{"compound": "single-layer α-In2Se3 (tetrahedral In down)/Ir (111) interface", "method": "ML-r2SCAN+rVV10", "unrelaxed interfacial cleavage energy [J m-2]": 0.91}